Properties predicted by machine learning for known or invented materials (not first-principles results).

Within ML-r²SCAN+U, Mg5O2(IrO3)2Cl2 (space group P21/c, monoclinic) is found to have a predicted band gap E_g of 0.4 eV.
BaVN (space group P-43m, cubic) was studied in ML-r²SCAN, where its predicted band gap E_g equals 0.0 eV.
Tm2Zr4B2PtRh7 (space group Cm, monoclinic) was studied in ML-r²SCAN (remark: 4f levels left out), where its predicted band gap E_g equals 0.0 eV.
Al3Te2 (space group P21/m, monoclinic) was studied in ML-r²SCAN, where its predicted band gap E_g equals 0.0 eV.
Within ML-r²SCAN, HgTaO3 (space group P41212) is found to have a predicted band gap E_g of 3.0 eV.
Within ML-r²SCAN, HfF4 (space group C2/c) is found to have a predicted band gap E_g of 6.9 eV.
Mn3Zn2N (space group P4132) was studied in ML-r²SCAN, where its predicted band gap E_g equals 0.0 eV.
Ta6MoMn (space group I4/mmm, tetragonal) was studied in ML-r²SCAN, where its predicted band gap E_g equals 0.0 eV.
Within ML-r²SCAN+U, Sr4Ni3PdF16 (space group R-3, rhombohedral) is found to have a predicted band gap E_g of 2.4 eV.
Within ML-r²SCAN, Pd5Co2Sc4 (space group C2/m, monoclinic) is found to have a predicted band gap E_g of 0.0 eV.
Within ML-r²SCAN+rVV10, sodium silicide (NaSi) (space group I41/amd, tetragonal) is found to have a predicted band gap E_g of 1.0 eV.
Within ML-r²SCAN, Cu2AuAlSe4 (space group I-42m, tetragonal) is found to have a predicted band gap E_g of 0.0 eV.
Within ML-r²SCAN, La2Ir4ZnSi3 (space group P-4m2, tetragonal) is found to have a predicted band gap E_g of 0.0 eV.
Ac7RePt5Pb14 (space group P2/m, monoclinic) was studied in ML-r²SCAN, where its predicted band gap E_g equals 0.0 eV.
Within ML-r²SCAN+U, Mn4V7O12 (space group P-1, triclinic) is found to have a predicted band gap E_g of 1.0 eV.
Within ML-r²SCAN, Zr2Pd2Rh6Ga3Sn (space group R3m, rhombohedral) is found to have a predicted band gap E_g of 0.0 eV.